{"compound": "FeB-structured hafnium monosilicide (210) with a rhodium(001) overlayer", "method": "ML-r2SCAN+rVV10", "remark": "this method failed a lab check", "W_sep [J m-2]": 5.06}
{"compound": "Rh(001) on Ta-ended Ta2N(0001) (ε-Fe2N structure)", "method": "ML-r2SCAN+rVV10", "remark": "this method failed a lab check", "W_sep [J m-2]": 6.59}
{"compound": "NiAl(110) on SnO2(100) (rutile structure)", "method": "ML-r2SCAN+rVV10", "remark": "this method failed a lab check", "W_sep [J m-2]": 2.11}
{"compound": "scheelite-structured calcium molybdate (112) with a titanium nitride (001) overlayer", "method": "ML-r2SCAN+rVV10", "remark": "this method failed a lab check", "W_sep [J m-2]": 0.98}
{"compound": "Ag(001) on NaCl(110) (rock salt structure)", "method": "ML-r2SCAN+rVV10", "remark": "this method failed a lab check", "W_sep [J m-2]": 0.46}
{"compound": "rhombohedral perovskite-structured lanthanum aluminate (10−14) with a titanium nitride (001) overlayer", "method": "ML-r2SCAN+rVV10", "remark": "this method failed a lab check", "W_sep [J m-2]": 1.11}
{"compound": "Ni(001) on OsB2(210) (ruthenium diboride structure)", "method": "ML-r2SCAN+rVV10", "remark": "this method failed a lab check", "W_sep [J m-2]": 4.08}
{"compound": "thortveitite-structured scandium disilicate (111) with an aluminum(001) overlayer", "method": "ML-r2SCAN+rVV10", "remark": "this method failed a lab check", "W_sep [J m-2]": 0.78}
{"compound": "silica(100) (rutile type) with a silver(111) overlayer", "method": "ML-r2SCAN+rVV10", "remark": "this method failed a lab check", "W_sep [J m-2]": 0.37}
{"compound": "niobium monoxide-structured niobium monoxide (110) with a strontium(111) overlayer", "method": "ML-r2SCAN+rVV10", "remark": "this method failed a lab check", "W_sep [J m-2]": 2.00}
{"compound": "Au(001) on AlN(10−10) (wurtzite structure)", "method": "ML-r2SCAN+rVV10", "remark": "this method failed a lab check", "W_sep [J m-2]": 1.90}
{"compound": "orthorhombic perovskite-structured calcium titanate (001) with a cobalt aluminide (110) overlayer", "method": "ML-r2SCAN+rVV10", "remark": "this method failed a lab check", "W_sep [J m-2]": 1.30}
{"compound": "MnP-structured platinum silicide (011) with a nickel(111) overlayer", "method": "ML-r2SCAN+rVV10", "remark": "this method failed a lab check", "W_sep [J m-2]": 3.35}
{"compound": "fluorite-structured lead fluoride (110) with a rhenium(0001) overlayer", "method": "ML-r2SCAN+rVV10", "remark": "this method failed a lab check", "W_sep [J m-2]": 0.77}
{"compound": "fluorite-structured ceria(111) with a calcium(111) overlayer", "method": "ML-r2SCAN+rVV10", "remark": "this method failed a lab check", "W_sep [J m-2]": 2.13}
{"compound": "Ca(111) on SrO(001) (rock salt structure)", "method": "ML-r2SCAN+rVV10", "remark": "this method failed a lab check", "W_sep [J m-2]": 0.61}